| crystal | space group | theory | remark | result |
|---|---|---|---|---|
| (001) CaZn₄Ge₃ surface | P4/mmm | ML-r2SCAN | - | workfunction 3.40 eV |
| LaAuS₂ | P6₃/mmc | ML-r2SCAN+rVV10 | - | average electron effective mass 0.62 mₑ |
| C6H4BrNO3 | P21/c | ML-HSE06 | - | predicted E_gap 3.18 eV |
| Ba0.5Pb0.5HfO3/Ba0.5Ca0.5ZrO3 on KTaO3(001) | - | an ML model of a dielectric-dependent hybrid + spin-orbit coupling | this method failed a lab check | conduction band lineup (Ba₀.₅Ca₀.₅ZrO₃ measured from Ba₀.₅Pb₀.₅HfO₃) 0.84 eV |
| La₂PrAlO₆ | C2/c | ML-r2SCAN0 | without LO-TO splitting | highest-frequency Γ mode without LO–TO splitting 758 cm⁻¹ |
| a-Ge–Sb–Se (13 at.% Ge, 25 at.% Sb and 62 at.% Se) | - | ML-r2SCAN+rVV10 | a learned potential made the glass | density 4.79 g/cm^3 |
| NdMg₅Ni | Cmcm | ML-r2SCAN | 4f levels left out | predicted E_gap 0.00 eV |
| Na₃Li₂NpO₆ | C2/m | ML-r2SCAN | - | static relative permittivity 12.2 |
| bilayer Td-ScTe2 | - | ML-r2SCAN+rVV10 | this method failed a lab check | work of adhesion (W_ad) 0.349 J/m² |
| Np5Sc5C8 | P2/c | ML-r2SCAN | - | shear modulus 63 GPa |
| MgV₂O₆·2H₂O | C2/m | ML-HSE06 | - | predicted E_gap 4.56 eV |
| monolayer ZrNCl on AuIn2(111) | - | ML-r2SCAN+rVV10 | - | unrelaxed work of adhesion 0.29 J/m² |
| a-Si₀.₄₂₃B₀.₄₇₄N₀.₁₀₃:H (3 at.% H, ρ = 2.817 g/cm³) | - | ML-r2SCAN+rVV10 | a learned potential made the glass | E_form 0.12 eV atom⁻¹ |
| TaFeCo2As2 | I-42d | ML-r2SCAN | - | bulk modulus B 182 GPa |
| AgPdCrO₄ | Imma | ML-r2SCAN+U | - | average electron effective mass 0.89 mₑ |
| amorphous SiO₂–HfO₂ dielectric stack incorporating a layer of Sr–Y–O with cation fractions of 50% Sr and 50% Y | - | ML-r2SCAN | a learned potential made the glass; this method failed a lab check; the HfO2 is largely crystalline | threshold voltage shift ΔV_th -0.839 V |